ML estimates for possibly hypothetical materials:

[ML-r²SCAN+rVV10 with HSE06 band edges] tetragonal BiOBr(001) contacted by orthorhombic ZrGe(010) (remark: this method failed a lab check): n-type barrier height = -0.6 eV
[ML-r²SCAN+rVV10 with HSE06 band edges] I-42m V3S(100) on P42/mnm GeO2(100) (remark: this method failed a lab check): n-type barrier height = 0.0 eV
[ML-r²SCAN+rVV10 with HSE06 band edges] rhombohedral CrBr₃(0001) contacted by hexagonal Pd₂Si(11-21) (remark: this method failed a lab check): n-type barrier height = 0.7 eV
[ML-r²SCAN+rVV10 with HSE06 band edges] R-3m Ti5Al2C3(0001) on Fm-3m GeTe(100) (remark: this method failed a lab check): n-type barrier height = 0.2 eV
[ML-r²SCAN+rVV10 with HSE06 band edges] P4/mmm SrNb4O6(001) on R-3m CuCrO2(1-102) (remark: this method failed a lab check): n-type barrier height = 1.4 eV
[ML-r²SCAN+rVV10 with HSE06 band edges] rhombohedral KNO₃(11-20) contacted by cubic PdGa(111) (remark: this method failed a lab check): n-type barrier height = 0.9 eV
[ML-r²SCAN+rVV10 with HSE06 band edges] cubic RuS₂(100) contacted by tetragonal MoSi₂(001) (remark: this method failed a lab check): n-type barrier height = 0.2 eV
[ML-r²SCAN+rVV10 with HSE06 band edges] I4/mcm W5Si3(101) on R-3 NiTiO3(0001) (remark: this method failed a lab check): n-type barrier height = 1.1 eV
[ML-r²SCAN+rVV10 with HSE06 band edges] cubic CaS(100) contacted by orthorhombic PtGe(001) (remark: this method failed a lab check): n-type barrier height = 1.2 eV
[ML-r²SCAN+rVV10 with HSE06 band edges] tetragonal Cu₂CdSiTe₄(001) contacted by orthorhombic YGe(010) (remark: this method failed a lab check): n-type barrier height = 0.5 eV
[ML-r²SCAN+rVV10 with HSE06 band edges] tetragonal Ca₄Bi₂O(001) contacted by tetragonal TaO₂(100) (remark: this method failed a lab check): n-type barrier height = 0.9 eV
[ML-r²SCAN+rVV10 with HSE06 band edges] tetragonal Cu₂ZnSnS₄(100) contacted by tetragonal W₅Si₃(110) (remark: this method failed a lab check): n-type barrier height = 0.5 eV